Surrogate-model predictions

## NaCl-type LuN(100)/tetragonal Sr3Ti2O7(001) junction
surrogate r2SCAN+rVV10 results
work of separation: 0.83 J/m²